ML estimates for real and hypothetical materials:

Calculations on a film of orthorhombic P(010) on cubic SrTiO3(110) with ML-r²SCAN+rVV10 with HSE06 band edges yield a valence offset (film less substrate) of 2.68 eV.

Calculations on Fr3CsCa8Cl20 [P1] with ML-r2SCAN yield an electron effective mass of 0.50 m_e.

With ML-r²SCAN+rVV10, we obtain for a (001)-oriented surface of Mg2Cd3TeS4 [P21] a surface energy of 0.52 J/m2.

With ML-r2SCAN, we obtain for Bi in W at 750 K a free energy of segregation to grain boundaries of -2.32 eV.

Calculations on GaAs0.3125Sb0.6875/AlSb on AlP0.5625Sb0.4375(001) with ML-HSE06 + SOC (remark: this method failed a lab check) yield an electron barrier from the first layer into the second of -0.04 eV.

Calculations on a (110)-oriented surface of FeGaAl2 [P42/mnm] with ML-r²SCAN+rVV10 yield an ionization potential of 4.43 eV.

With ML-r2SCAN, we obtain for Cu2Ti6O13 [C2/m] a mean lattice thermal conductivity with one isotope of each element at 300 K by the Boltzmann equation in r2SCAN of 2.40 W/(m K).

Calculations on a (11-22)-oriented surface of Ba3Nb2Si2Rh10Au [P63/mmc] with ML-r2SCAN yield a work function of 3.40 eV.